Surrogate-model predictions for materials that may not exist (not first-principles results):

Formula & Space group & Case & Functional & ΔH_sol (elemental solute reference) [eV] \\
\hline
cadmium (Cd) & No. 194 & dilute solid solution of tungsten & ML-DFT-r2SCAN & 3.20 \\
Cu & Fm-3m & dilute V solute & ML-DFT-r2SCAN & 0.81 \\
titanium (Ti) & No. 194 & dilute solid solution of antimony & ML-DFT-r2SCAN & -1.33 \\
cobalt (Co) & No. 194 & dilute solid solution of antimony & ML-DFT-r2SCAN & 0.74 \\
hafnium (Hf) & No. 141 & dilute solid solution of manganese & ML-DFT-r2SCAN & 0.42 \\
Pt & Fm-3m & dilute Cu solute & ML-DFT-r2SCAN & -0.45 \\
lanthanum (La) & No. 194 & dilute solid solution of zinc & ML-DFT-r2SCAN & -0.20 \\
aluminum (Al) & No. 225 & dilute solid solution of magnesium & ML-DFT-r2SCAN & 0.29 \\
carbon (C) & No. 194 & dilute solid solution of nickel & ML-r²SCAN+rVV10 & 5.54 \\
zirconium (Zr) & No. 194 & dilute solid solution of molybdenum & ML-DFT-r2SCAN & 1.24 \\
Sb & R-3m & dilute Fe solute & ML-r²SCAN+rVV10 & 1.74 \\
silver (Ag) & No. 194 & dilute solid solution of ruthenium & ML-DFT-r2SCAN & 1.97 \\